Machine-learning estimates, not calculations

Within estimated r²SCAN+rVV10, a tetragonal ZrS (001)/cubic LuIr₂ (110) junction is found to have a work of separation of 2.59 J/m².

Within estimated r²SCAN+rVV10, a cubic GaP (100)/tetragonal AgLaOS (102) junction is found to have a work of separation of 1.07 J/m².

Within estimated r²SCAN+rVV10, a hexagonal HfB₂ (101̄1)/cubic ScAl₃ (100) junction is found to have a work of separation of 3.14 J/m².

a trigonal TiS₂ (0001)/tetragonal BaHfN₂ (001) junction was studied in estimated r²SCAN+rVV10, where its work of separation equals 0.97 J/m².